Machine-learning estimates, not calculations

According to estimated r2SCAN+rVV10, Pt(111) (Fm-3m) on SnSe2(0001) (P-3m1) (remark: this method failed a lab check: work of separation) has a work of separation per unit area of 1.64 J m⁻².